Ag2ZnSnSeS3 in P1, no. 1, T = 300 K
functional: ML-r2SCAN
phonon frequency below which 90% of the heat is carried: 105 1/cm

Ba3SrF8 in I4/mmm
functional: ML-r2SCAN
Δn: 0.000